Machine-learning estimates, not calculations

| Crystal | Theory | Remark | Work of separation [J/m²] |
|---|---|---|---|
| I41/amd Zr9S2(001) on Fm-3m SrTe(100) | ML-r²SCAN+rVV10 | this method failed a lab check: work of separation | 1.1 |
| P63/mmc C(0001) on P42/mnm CrO2(100) | ML-r²SCAN+rVV10 | - | 0.5 |
| MoP(10$\bar{1}$1) (P$\bar{6}$m2) on top of Mo$_2$N(100) (I4$_1$/amd) | ML-r²SCAN+rVV10 | - | 3.6 |
| NdSe(100) (Fm$\bar{3}$m) on top of Ti$_2$GaC(0001) (P6$_3$/mmc) | ML-r²SCAN+rVV10 | - | 2.2 |
| Ta$_2$Ni(110) (I4/mcm) on top of ScPO$_4$(110) (I4$_1$/amd) | ML-r²SCAN+rVV10 | this method failed a lab check: work of separation | 1.7 |
| Pnma TiB(101) on Pm-3m TmAu(110) | ML-r²SCAN+rVV10 | - | 3 |
| ScB$_2$(0001) (P6/mmm) on top of CoPt(001) (P4/mmm) | ML-r²SCAN+rVV10 | - | 5.8 |
| Pb(001) on MoN-ended MoN(11−20) (δ-MoN structure) | ML-r²SCAN+rVV10 | this method has passed no lab check, and failed one on pairs that react | 1.4 |
| V$_8$N(110) (P4$_2$/mnm) on top of Cu(110) (Fm$\bar{3}$m) | ML-r²SCAN+rVV10 | - | 3.9 |
| Ta$_2$AlC(0001) (P6$_3$/mmc) on top of HoRh(110) (Pm$\bar{3}$m) | ML-r²SCAN+rVV10 | - | 4 |
| Ru$_2$Si(010) (Pnma) on top of TaO$_2$(100) (P4$_2$/mnm) | ML-r²SCAN+rVV10 | - | 1.7 |
| Ru(0001) on K-ended KMgF3(001) (cubic perovskite structure) | ML-r²SCAN+rVV10 | this method failed a lab check: a work of adhesion's change between two substrates | 0.4 |
| MnIr(110) (P4/mmm) on top of K$_2$Pt(111) (Fm$\bar{3}$m) | ML-r²SCAN+rVV10 | this method failed a lab check: work of separation | 1.5 |
| ErSb(100) (Fm$\bar{3}$m) on top of CaS(100) (Fm$\bar{3}$m) | ML-r²SCAN+rVV10 | this method failed a lab check: work of separation | 0.5 |
| FeSe$_2$(001) (Pnnm) on top of LaRhO$_3$(110) (Pnma) | ML-r²SCAN+rVV10 | - | 1.6 |
| Cu(111) (Fm$\bar{3}$m) on top of AuZn(110) (Pm$\bar{3}$m) | ML-r²SCAN+rVV10 | - | 3 |
| Zr(10$\bar{1}$0) (P6$_3$/mmc) on top of Ca$_2$Sn(100) (Pnma) | ML-r²SCAN+rVV10 | this method failed a lab check: work of separation | 1.9 |
| LiI(100) (Fm$\bar{3}$m) on top of CuAlTe$_2$(001) (I$\bar{4}$2d) | ML-r²SCAN+rVV10 | - | 0.2 |
| Cmc21 Cs2Se3(010) on P21/c ZnAs2(100) | ML-r²SCAN+rVV10 | - | 0.4 |
| NbIr$_3$(110) (Pm$\bar{3}$m) on top of Hf$_5$Te$_4$(100) (I4/m) | ML-r²SCAN+rVV10 | - | 3.9 |
| P63/m Nb3Se4(10-10) on Im-3m Nb(110) | ML-r²SCAN+rVV10 | - | 2 |
| Hf$_3$Al$_3$C$_5$(0001) (P6$_3$/mmc) on top of ZrS$_2$(0001) (P$\bar{3}$m1) | ML-r²SCAN+rVV10 | this method failed a lab check: work of separation | 1.8 |
| Ir$_2$Si(100) (Pnma) on top of LaSF(101) (P4/nmm) | ML-r²SCAN+rVV10 | this method failed a lab check: work of separation | 1.8 |
| W(110) (Im$\bar{3}$m) on top of ZrSi$_2$(001) (Cmcm) | ML-r²SCAN+rVV10 | - | 4.2 |
| P-3m1 SnSe2(0001) on F-43m GaN(111)A | ML-r²SCAN+rVV10 | - | 1.1 |
| Cmcm InVO4(010) on I41/a BaWO4(101) | ML-r²SCAN+rVV10 | - | 0.5 |
| F-43m ScPdSb(110) on Pnma LaGaO3(100) | ML-r²SCAN+rVV10 | - | 1.5 |
| MgI$_2$(01$\bar{1}$1) (P$\bar{3}$m1) on top of ZnSb(001) (Pbca) | ML-r²SCAN+rVV10 | - | 0.2 |
| Ti$_2$AlN(0001) (P6$_3$/mmc) on top of NdHg(100) (Pm$\bar{3}$m) | ML-r²SCAN+rVV10 | - | 3.2 |
| P6/mmm LaCu2(10-11) on I4/m Ga2Te5(100) | ML-r²SCAN+rVV10 | this method failed a lab check: work of separation | 1.7 |
| Ag(111) (Fm$\bar{3}$m) on top of Ti$_9$Se$_2$(010) (Pbam) | ML-r²SCAN+rVV10 | - | 1.8 |
| NbN(10$\bar{1}$0) (P$\bar{6}$m2) on top of Bi$_2$Te$_2$S(0001) (R$\bar{3}$m) | ML-r²SCAN+rVV10 | this method failed a lab check: work of separation | 0.4 |